# Learned estimates of DFT results for real and hypothetical materials (not simulated directly)

Q: What does ML-r2SCAN give for crystalline NbYN2 on amorphous ZrO2 (remark: a learned potential made the glass; this method failed a lab check)?
A: The effective gate work function φm,eff is 3.5 eV.

Q: What does ML-r2SCAN give for a film of Pb3Rh on a-HfSiO4 (remark: a learned potential made the glass; this method failed a lab check)?
A: The effective gate work function φm,eff is 4.3 eV.

Q: What does ML-r2SCAN give for a film of PdZr on a-ZrO2, interfacial oxygen 2 nm⁻² (remark: a learned potential made the glass; this method failed a lab check)?
A: The effective gate work function φm,eff is 3.7 eV.

Task: estimate the ML-r2SCAN result for a film of BeRu on a-ZrO2, interfacial oxygen 2 nm⁻² (remark: a learned potential made the glass; this method failed a lab check).
Answer: effective gate work function φm,eff 4.2 eV

Task: estimate the ML-r2SCAN result for La3Re on amorphous Al2O3 (remark: a learned potential made the glass; this method failed a lab check).
Answer: effective gate work function φm,eff 3.3 eV

Q: What does ML-r2SCAN give for a film of Pt3Ga on a-HfO2 (remark: a learned potential made the glass; this method failed a lab check)?
A: The effective gate work function φm,eff is 4.8 eV.

Q: What does ML-r2SCAN give for a film of BiW on a-SiO2 (remark: a learned potential made the glass; this method failed a lab check)?
A: The effective gate work function φm,eff is 4.0 eV.

Task: estimate the ML-r2SCAN result for a film of IrSi3 on a-SiO2 (remark: a learned potential made the glass; this method failed a lab check).
Answer: effective gate work function φm,eff 4.3 eV

Task: estimate the ML-r2SCAN result for a film of Ag3Hf on a-SiO2 (remark: a learned potential made the glass; this method failed a lab check).
Answer: effective gate work function φm,eff 3.9 eV

Q: What does ML-r2SCAN give for a film of crystalline Cr3Hf on a-HfO2 (remark: a learned potential made the glass; this method failed a lab check)?
A: The effective gate work function φm,eff is 3.7 eV.

Task: estimate the ML-r2SCAN result for Bi3Ta on amorphous ZrO2 (remark: a learned potential made the glass; this method failed a lab check).
Answer: effective gate work function φm,eff 4.4 eV

Task: estimate the ML-r2SCAN result for a film of largely disordered IrLu on a-Al2O3, interfacial oxygen 4.5 nm⁻² (remark: a learned potential made the glass; this method failed a lab check).
Answer: effective gate work function φm,eff 3.7 eV

Task: estimate the ML-r2SCAN result for LaTi on amorphous HfSiO4 with 4.5 O/nm² between them (remark: a learned potential made the glass; this method failed a lab check).
Answer: effective gate work function φm,eff 3.6 eV

Task: estimate the ML-r2SCAN result for a film of Hf3Al on a-ZrO2 (remark: a learned potential made the glass; this method failed a lab check).
Answer: effective gate work function φm,eff 3.7 eV

Task: estimate the ML-r2SCAN result for a film of Al3Re on a-ZrO2 (remark: a learned potential made the glass; this method failed a lab check).
Answer: effective gate work function φm,eff 3.7 eV

Q: What does ML-r2SCAN give for a film of crystalline Tl3Re on a-SiO2 (remark: a learned potential made the glass; this method failed a lab check)?
A: The effective gate work function φm,eff is 3.7 eV.